Inset: Tm5AlSi2 [No. 140]; ML-estimated a-axis length = 8.87 Angstrom.
Property summary for Sc2InSb (P4/mmm): ML-estimated lattice constant a, 3.798 Å.
ErCu9Si4 (No. 140) shows an ML-estimated a lattice parameter of around 8.35 Å.
For Nb0.9Ti0.1N [No. 225]: ML-estimated a lattice parameter ≈ 6.50 Å